A machine-learned model estimated all of the following values to approximate the stated functional; they are not calculations or measurements. Some random noise has been added.

Using ML-HSE06, we find that the binding energy Eb (neutral defects, positive if bound) for a Li–Ta defect pair (Li(Zn)–Ta(i)) in zinc blende ZnS is about 3.88 eV.
Within ML-HSE06, the E$_{b}$ (energy released on pairing) for neutral defects for a vacancy of Se next to Sr on Zn's site in zinc-blende ZnSe (F-43m) comes to 1.3 eV.
The predicted Eb (positive means attraction) for neutral defects for the Pt–Bi complex (Pt_{Sn}–Bi_{O}) in α-stannous oxide, using ML-HSE06, is 2.47 eV.
With ML-HSE06, the Eb for neutral pair from neutral constituents (energy cost of separating the pair) for a phosphorus-for-oxygen substitution adjacent to the vanadium interstitial in rutile titanium dioxide (#136) is 1.80 eV.
For the pair binding energy (neutral pair from neutral constituents, > 0 is attractive) of Be on La's site next to interstitial Mn in hexagonal La2O3 (P-3m1), ML-HSE06 yields 5.3 eV.
For a complex of an interstitial vanadium atom and an interstitial Sc atom in theta-alumina, the association energy for neutral pair from neutral constituents (positive = bound) at the ML-HSE06 level of theory is 0.6 eV.
ML-HSE06 puts the binding energy (positive means attraction) for neutral pair from neutral constituents for Br on N's site next to interstitial Fe in BN (F-43m) at about -0.1 eV.
For a Cl–vacancy defect pair (Cl_O–V_La) in rhombohedral perovskite LaAlO₃, we find the ML-HSE06 binding energy of the complex (neutral defects, positive means attraction) to be about 5.32 eV.
Within the ML-HSE06 approximation, the binding energy (positive if they attract) (between neutral defects) for a vacancy of N next to interstitial Ni in Si2N2O (Cmc21) takes the value 5.04 eV.
In the ML-HSE06 description of a Pd atom occupying a Zn lattice site adjacent to Na in an interstitial position (Pd_Zn–Na_i) in wurtzite zinc(II) oxide, the binding energy (positive if they attract) (between neutral defects) is 2.2 eV.
This section concerns the Ru–Ga complex (Ru_i–Ga_W) in 2H-WSe2, whose binding energy (positive if they attract) (between neutral defects) in ML-HSE06 is about 2.58 eV.
Method: ML-HSE06; property: binding energy Eb for neutral pair from neutral constituents (isolated defects minus complex); structure: C on O's site next to Ga on Ti's site in tetragonal SrTiO3 (I4/mcm); value: -0.2 eV.
Going by ML-HSE06, the E_bind (isolated defects minus complex) for neutral pair from neutral constituents for an As–Nb defect pair (As_La–Nb_i) in rhombohedral lanthanum aluminate (R-3c, #167) should be 5.0 eV.
